Learned estimates of DFT results for possibly hypothetical materials (not first-principles results):

Compound	Space group	Case	Method	Remark	Result
SrCa4S5	#12	-	ML-r2SCAN	-	me* 0.43 m_e
Cs4La7Zr5Ge10Se14	#1	(001) face	ML-r2SCAN	-	adsorption energy E_ads of H at the r2SCAN level 0.35 eV
ZnO	#194	(0001) face	ML-r2SCAN	-	E_vac − E_VBM 5.70 eV
YGaO3	#62	-	ML-r2SCAN	-	average linear thermal expansivity at T = 300 K 7.9 10⁻⁶/K
orthorhombic TiSi(001)/orthorhombic Sr2In2O5(100)	-	-	ML-r2SCAN+rVV10	this method failed a lab check	W_sep 2.81 J/m2
DySb3Se4S2	#12	(20-1) face	ML-r2SCAN	-	surface energy σ 0.14 J/m2
non-crystalline Ge10Si14Se62S14	-	-	ML-r2SCAN with HSE06's shift	a learned potential made the glass; this method failed a lab check	estimated Eg (Tauc) 1.85 eV
cubic YPd3(100)/tetragonal Mg2NF(001)	-	-	ML-r2SCAN+rVV10	this method failed a lab check	W_sep 1.67 J/m2